hafnium disilicide on top of O-terminated diamond(110) by ML-r²SCAN with HSE06 band edges (remark: this method failed a lab check) → Schottky barrier Φ_n 3.04 eV
YZn3 on top of InGaP2(001) by ML-r²SCAN with HSE06 band edges (remark: this method failed a lab check) → Schottky barrier Φ_n 0.53 eV
ScPd2Ga on top of O-terminated diamond(001) by ML-r²SCAN with HSE06 band edges (remark: this method failed a lab check) → Schottky barrier Φ_n 3.48 eV
Co2Si on c-BN(001) by ML-r²SCAN with HSE06 band edges (remark: this method failed a lab check) → Schottky barrier Φ_n 3.47 eV
platinum silicide on top of germanium(001) by ML-r²SCAN with HSE06 band edges (remark: this method failed a lab check) → Schottky barrier Φ_n 0.65 eV
ScPt3 on Si(001) by ML-r²SCAN with HSE06 band edges (remark: this method failed a lab check) → Schottky barrier Φ_n 0.52 eV
erbium on top of zinc oxide (000-1) by ML-r²SCAN with HSE06 band edges (remark: this method failed a lab check; 4f levels left out) → Schottky barrier Φ_n -0.10 eV
ScNi on 3C-SiC(001) by ML-r²SCAN with HSE06 band edges (remark: this method failed a lab check) → Schottky barrier Φ_n 0.35 eV
Pd2B on top of gallium arsenide (001) by ML-r²SCAN with HSE06 band edges (remark: this method failed a lab check) → Schottky barrier Φ_n 0.71 eV
HfGa3 on BP(110) by ML-r²SCAN with HSE06 band edges (remark: this method failed a lab check) → Schottky barrier Φ_n 1.33 eV
ZrNi2Si2 on top of diamond(111) by ML-r²SCAN with HSE06 band edges (remark: this method failed a lab check) → Schottky barrier Φ_n 4.26 eV
Gd3Si5 on top of germanium(001) by ML-r²SCAN with HSE06 band edges (remark: this method failed a lab check; 4f levels left out) → Schottky barrier Φ_n 0.27 eV
rhenium trioxide on top of gallium nitride (10-10) by ML-r²SCAN with HSE06 band edges (remark: this method failed a lab check) → Schottky barrier Φ_n 1.25 eV
copper monotelluride on top of N-terminated diamond(001) by ML-r²SCAN with HSE06 band edges (remark: this method failed a lab check) → Schottky barrier Φ_n 3.29 eV
trinickel silicide on top of Ga2AsP(110) by ML-r²SCAN with HSE06 band edges (remark: this method failed a lab check) → Schottky barrier Φ_n 0.99 eV
Au2Ga on InGaP2(001) by ML-r²SCAN with HSE06 band edges (remark: this method failed a lab check) → Schottky barrier Φ_n 1.03 eV